At the ML-r2SCAN+U level, Co and Nb on each other's sites in Ra3CoNb2O9 in P-3m1 (charge: 0) shows an energy cost of swapping two nearby atoms of 1.35 eV. According to ML-DFT (r2SCAN), the Al_Cu + Cu_Al antisite pair in copper cadmium aluminum sulfide (CuCdAlS3) in C222_1 (charge: 0) has an energy cost of swapping two nearby atoms of 0.91 eV. According to ML-r2SCAN+rVV10, Cd and S on each other's sites in CdS in F-43m (charge: 0) has an energy cost of swapping two nearby atoms of 6.21 eV. According to ML-r2SCAN+rVV10, the Hg_P + P_Hg antisite pair in mercury phosphide (HgP2) in P2_1/c (charge: 0) has an energy cost of swapping two nearby atoms of 1.87 eV. At the ML-DFT (r2SCAN) level, Pt and Ca on each other's sites in CaPt4P6 in C2/c (charge: 0) shows an energy cost of swapping two nearby atoms of 5.30 eV. At the ML-DFT (r2SCAN) level, the Al_O + O_Al antisite pair in mercury aluminum oxide (HgAl4O7) in C2/c (charge: 0) shows an energy cost of swapping two nearby atoms of 10.78 eV. At the ML-r2SCAN+rVV10 level, the Al_In + In_Al antisite pair in ordered In0.8Al0.2Sb in R3m (charge: 0) shows an energy cost of swapping two nearby atoms of -0.11 eV. According to ML-DFT (r2SCAN), the Sb_Fe + Fe_Sb antisite pair in FeSb2 (iron diantimonide) in C2/m (charge: 0) has an energy cost of swapping two nearby atoms of 2.43 eV. According to ML-DFT (r2SCAN), the Zn_Nb + Nb_Zn antisite pair in niobium zinc carbide (Nb2ZnC) in P6_3/mmc (charge: 0) has an energy cost of swapping two nearby atoms of 3.32 eV. At the ML-DFT (r2SCAN) level, Tl and Zn on each other's sites in TlCuZn12S14 in R3 (charge: 0) shows an energy cost of swapping two nearby atoms of 0.48 eV. At the ML-r2SCAN+U level, Mo and Ni on each other's sites in NiMoO4 in C2/m (charge: 0) shows an energy cost of swapping two nearby atoms of 4.68 eV. At the ML-DFT (r2SCAN) level, the Mg_Ir + Ir_Mg antisite pair in Mg8Ir2Zn intermetallic in C2/m (charge: 0) shows an energy cost of swapping two nearby atoms of 1.57 eV. According to ML-DFT (r2SCAN), the Si_Mg + Mg_Si antisite pair in MgAl4SiP6 in P-42_1m (charge: 0) has an energy cost of swapping two nearby atoms of 1.09 eV. According to ML-DFT (r2SCAN), the As_Cr + Cr_As antisite pair in zirconium chromium arsenide (ZrCrAs) in P-62m (charge: 0) has an energy cost of swapping two nearby atoms of 2.76 eV. According to ML-DFT (r2SCAN), the S_Hf + Hf_S antisite pair in hafnium sulfide (Hf6S) in C2/c (charge: 0) has an energy cost of swapping two nearby atoms of 3.12 eV. At the ML-DFT (r2SCAN) level, Zr and Pd on each other's sites in Zr3Pd in Pm-3n (charge: 0) shows an energy cost of swapping two nearby atoms of 1.13 eV.